Estimates, from a fitted model

Columns: ML-estimated band gap [eV]; ML-estimated formation enthalpy per atom [eV/atom]
Sn0.2Ge0.8Se2 | 2.10 -0.36
BiCsCl₃ | 2.09 -1.50
LiNb0.35Ta0.65O3 (space group R3c) | 4.09 -2.89
Rb₂V₀.₉₄Sb₀.₀₆KSe₄ (space group Fddd) | 1.75 -1.14
Zr₀.₈₄Ti₀.₁₆S₃ (space group P2₁/m) | 1.71 -1.53
Ag₂Cd₃Se₆S₂ | 1.44 -0.34
Sr₃Sn₁.₀₄Bi₁.₉₆Se₈ | 0.84 -1.14
ZnPO₃ | 5.87 -2.21
Zn₃As₂S₈ | 2.39 -0.50
NiC₂O₂N₂ | 3.43 -0.49
SnAg₂CdS₄ | 1.82 -0.43
PbRbSe₄Y (space group P2₁2₁2₁) | 1.39 -1.22
Na₂.₇K₀.₃PSe₄ | 2.61 -0.91
KCdSi₀.₀₈C₀.₉₂O₃F | 5.24 -2.00
As₃Ta₂NO₁₁ | 3.74 -1.94
Cu₀.₉₉Cd₀.₀₁As₂O₄ (space group P4₂/mbc) | 2.33 -1.24
ZrZnO4 | 4.28 -2.49
In0.1Sn0.9O2 | 3.88 -1.96
ZrAg₂Ba₂Se₅ | 1.28 -1.45
CuAgRb₂Se₄ (space group Fddd) | 1.31 -0.65
Na₀.₉₂K₀.₀₈Br | 6.91 -1.88
RbCa3TaS4O18 | 5.01 -2.38
AgSbO₂ | 2.56 -0.99
HgTbPS | 1.30 -1.18